# Surrogate-model predictions for possibly hypothetical materials (not simulated directly)

ML-r²SCAN+rVV10 run on amorphous Hf67Cu33 oxide (remark: a learned potential made the glass) finished: E = 130 GPa
ML-r²SCAN+rVV10 run on amorphous ZrO2–Al2O3–CaO (66.3 mol% ZrO2, 16.3 mol% Al2O3, 17.4 mol% CaO) (remark: a learned potential made the glass) finished: E = 128 GPa